Estimates for ideal, clean interfaces

Compound	Functional	Remark	Work per unit area to separate the interface into two free surfaces [J m-2]
monoclinic NdNbO₄(010)/tetragonal ZrO₂(101)	ML-estimated r2SCAN+rVV10	-	1.6
P63/mmc Ru(0001) on P63/mmc MnTe(0001)	ML-estimated r2SCAN+rVV10	this method failed a lab check: work of separation	1.9